Estimates for ideal, clean interfaces

crystal & theory & remark & work of separation W_sep [J/m^2] \\
\hline
Pm-3n Nb3Sn(111) on I4/mcm CoSn2(100) & ML-estimated r²SCAN+rVV10 & - & 2.67 \\
Fm-3m NbN(100) on Fd-3m NdPt2(111) & ML-estimated r²SCAN+rVV10 & - & 2.25 \\
P6/mmm AlB2(10-12) on Fm-3m Al(100) & ML-estimated r²SCAN+rVV10 & - & 2.05 \\
Ti3AlN (100) [Pm-3m] deposited on Ba3V2O8 (0001) [R-3m] & ML-estimated r²SCAN+rVV10 & this method failed a lab check: work of separation & 0.79 \\